Learned estimates of DFT results for possibly hypothetical materials:

We ran an ML model of a dielectric-dependent hybrid with spin–orbit coupling on the β-Al₁.₅In₀.₂₅Ga₀.₂₅O₃–β-Al₀.₇₅Ga₁.₂₅O₃ heterointerface (substrate: β-In₀.₂₅Ga₁.₇₅O₃(2̄01)) (remark: this method failed a lab check) and found that its band offset VBM(first layer) − VBM(second layer) is -0.13 eV. We ran an ML model of a dielectric-dependent hybrid with spin–orbit coupling on the Ba₀.₅Ca₀.₅Zr₀.₅Hf₀.₅O₃–CaSnO₃ heterointerface (substrate: BaZrO₃(001)) (remark: this method failed a lab check) and found that its band offset VBM(first layer) − VBM(second layer) is 0.14 eV. When the LaScO₃–Ba₀.₅Pb₀.₅ZrO₃ heterointerface (substrate: Ba₀.₅Sr₀.₅HfO₃(001)) is calculated with an ML model of a dielectric-dependent hybrid with spin–orbit coupling (remark: this method failed a lab check), the band offset VBM(first layer) − VBM(second layer) is -0.49 eV. We ran an ML model of a dielectric-dependent hybrid with spin–orbit coupling on the BiLuO₃–LaGa₀.₇₅Sc₀.₂₅O₃ heterointerface (substrate: Ba₀.₅Pb₀.₅SnO₃(001)) (remark: this method failed a lab check) and found that its band offset VBM(first layer) − VBM(second layer) is 0.89 eV.